# Properties predicted by machine learning for known or invented materials (not calculations)

According to ML-r²SCAN+rVV10, two-layer BiOI (remark: this method failed a lab check) has a work of separation of 0.270 J m-2. At the ML-r²SCAN level, BrCl2Na7O2 in I4/mmm, No. 139 shows a formation energy per atom of -1.69 eV per atom. At the ML-r²SCAN level, zinc in nickel at 550 K shows a free energy of grain boundary segregation of -0.17 eV. According to ML-r²SCAN+rVV10, Hg2HfGe2Se8 in P43 has a shear modulus of 16.5 GPa. According to ML-r²SCAN, B2Re5Sb in I4/mcm, No. 140 has an estimated band gap of 0.00 eV. According to ML-r²SCAN+rVV10, AsK9S10Sn in Cm, No. 8 has a conduction-band effective mass of 1.44 m₀. At the ML-r²SCAN with HSE06 band edges level, ZrMo2 on top of InAs (100) (remark: this method failed a lab check) shows an n-type Schottky barrier height of -0.42 eV. According to an ML model of a dielectric-dependent hybrid+SOC, β-Al1.5In0.5O3/β-AlIn0.5Ga0.5O3 on β-ScGaO3(010) (remark: this method failed a lab check) has a conduction band offset of the second layer with respect to the first layer of -0.83 eV. According to ML-r²SCAN with HSE06's shift, amorphous 94Al2O3-6La2O3 (mol%) (remark: a learned potential made the glass; this method failed a lab check) has an estimated Tauc gap energy ET of 6.22 eV. According to ML-r²SCAN, Ca2Mg12Sn7 in P-6 has a bulk modulus B0 of 44.8 GPa. According to ML-r²SCAN with hybrid band edges, an a-ZnO gate dielectric on ML WS2 (remark: a learned potential made the glass; this method failed a lab check) has a ΔEc (barrier for electrons) of 0.07 eV. According to ML-r²SCAN+rVV10, the point defect V_Si× in Ba3I2Si in Fddd, No. 70 (Si-rich) has a formation enthalpy of 1.52 eV. According to ML-r²SCAN+rVV10 with HSE06 band edges, monolayer Bi2Se3 on Os(0001) (remark: this method failed a lab check) has an n-type Schottky barrier height of -0.65 eV. According to ML-r²SCAN, Ge3WN6 in P3 (at 300 K) has a monoisotopic lattice thermal conductivity of 28.0 W/m-K. At the ML-r²SCAN+U level, Mg3Ni3O8Pd in R3c, No. 161 shows a hole effective mass of 3.11 m₀. At the ML-r²SCAN+rVV10 level, the cubic TaC (100)/orthorhombic Ba2ZnAs2 (010) interface, coincidence cell 2 (remark: this method failed a lab check) shows a work of separation of 0.77 J m-2.